Predictions of a model fitted to DFT (not calculations):

[ML-hybrid DFT (HSE06)] monoclinic CdAl₂Cl₈ (No. 15): reflectance below the gap = 0.0575
[ML-hybrid DFT (HSE06)] rhombohedral Bi₃O₃(SbO₄) (No. 160): birefringence = 0.038
[ML-r2SCAN+U] Cr9O14 (R32): distance to the next valence band of its spin = 0.009 eV
[ML-DFT (r2SCAN)] Hf3Mn2Cr2Ir2Rh13 (P21/m): spin polarisation of current = -1 %
[ML-r2SCAN + spin-orbit coupling] orthorhombic CaCdF₄ (No. 36): valence spin splitting = 0.39 meV
[ML-DFT (r2SCAN)] MoNbIn2 (Pmc21): Young's modulus = 136 GPa
[ML-hybrid DFT (HSE06)] tetragonal SrCaNbZnBr₆ (No. 87): predicted least direct gap = 2.09 eV
[ML-DFT (r2SCAN)] Sc3Rh2In (P4/mmm): elastic constant (C44) = 56.7 GPa
[ML-DFT (r2SCAN)] orthorhombic CaZr₄Cr₈P₁₀ (No. 38): interband ε2 (3 eV) = 13.5
[ML-DFT (r2SCAN)] tetragonal LaMg₃Ga₃Ir₂ (No. 119): colour CIELAB (L*) = 77.7
[ML-r2SCAN+rVV10] tetragonal Tl₂HgGeSe₄ (No. 121): predicted band gap with spin-orbit coupling = 0.55 eV
[ML-DFT (r2SCAN)] Sc8CoIn3 (P63mc) (remark: probably metallic, and in good metals electrons carry most of the heat): minimum lattice thermal conductivity = 0.791 W/(m K)
[ML-r2SCAN + spin-orbit coupling] orthorhombic Rb₂Ag₂ZrSe₄ (No. 21): r2SCAN gap with the coupling = 2.00 eV
[ML-DFT (r2SCAN)] monoclinic Sr₄TiNb₂Sn₂GeO₁₆ (No. 12): strongest infrared line's intensity = 4076 km/mol
[ML-r2SCAN+rVV10 shifted to the HSE06 gap] monoclinic Cd₄Te₃Cl₂ (No. 12): refractive index at long wavelengths = 2.48
[ML-DFT (r2SCAN)] orthorhombic K₃EuO₄ (No. 31): lowest plasma frequency = 0.11 eV